Estimates, from a fitted model

Columns: ML-estimated fundamental band gap [electron volts]; ML-estimated polycrystalline bulk modulus [GPa]; ML-estimated characteristic Debye temperature [K]; ML-estimated average volume per atom [Å³]
GeSe$_{0.92}$S$_{0.08}$, 1.21, 36.1, 220, 22.8
Ba7Sr2Mn5O20 (R-3m), 1.67, 89, 360, 14.95
La$_{0.92}$Sr$_{0.08}$FeO$_3$, 2.26, 169, 470, 12.18
Cd6Te5S, 1.44, 44.8, 160, 31.8
Al$_{0.5}$Sb$_{1.5}$Se$_{0.3}$, 0.70, 40.5, 220, 28.1
Ba3 P1 S7 Sb1, 2.57, 32.8, 220, 27.3
Cu5 S10 V2, 1.08, 34.2, 280, 19.87
Rb$_2$LiY$_{0.95}$Lu$_{0.05}$Cl$_6$, 7.25, 21.9, 210, 27.6
Ag2 Ca1 O12 P4, 4.58, 62, 380, 13.10
Tl2Ga5Ag3Hg9Se19, 1.34, 39.2, 160, 26.7
Cs$_{1.7}$Rb$_{0.3}$Ga$_2$S$_5$, 3.12, 20.1, 190, 29.1
DyKSe2, 3.09, 39.9, 240, 28.7
Cs$_{2.85}$Rb$_{0.15}$Er$_2$Br$_9$, 5.17, 14.5, 130, 36.4
EuTe0.01S0.99, 1.73, 60, 270, 26.7
Rb0.97K0.03F, 10.05, 27.7, 230, 22.7
Zn$_{0.11}$Mg$_{0.89}$S, 4.70, 76, 490, 17.72